According to ML-r2SCAN with HSE06 band edges, NiGe on a H-terminated diamond (100) substrate (remark: this method failed a lab check) has a Schottky barrier to the conduction band of 4.91 eV.